crystal; space group; system; functional; result
(103) Co₂W surface; I4/mmm, #139; -; ML-r2SCAN meta-GGA; work function φ 4.91 eV
CaZrO₃ (001)–Au (111) interface; -; -; ML-r2SCAN+rVV10 with HSE06 band edges; Schottky barrier height for electrons 2.66 eV
CaDyScSe4; P2/m; -; ML-r2SCAN meta-GGA; shear elastic modulus 32.0 GPa
CuBe15S16; Cmmm; (111) surface; ML-r2SCAN+rVV10; surface energy γ 0.82 J/m2